# Approximate values from a learned model (not calculations)

(21-31) CaCu5-type NdIr5 surface; ML-DFT-r2SCAN; vacuum work function 4.48 eV
(0 0 1) InTe2O6 surface in #12; ML-DFT-r2SCAN; vacuum work function 5.00 eV
La4Al4Ga7Ag4 in R3m, (10-17) surface; ML-RPBE; vacuum work function 3.66 eV
(11-20) zinc surface in #194; ML-r2SCAN+rVV10; vacuum work function 4.33 eV
(1 0 -1) TaCrP4 surface in #8; ML-r2SCAN+rVV10; vacuum work function 5.14 eV
(1 0 0) YMgTe2 surface in #38; ML-RPBE; vacuum work function 3.51 eV
(2 2 1) Ta3Al2 surface in #127; ML-DFT-r2SCAN; vacuum work function 4.40 eV
Cr2CuAs2 in P3m1, (11-20) surface; ML-r2SCAN+rVV10; vacuum work function 4.74 eV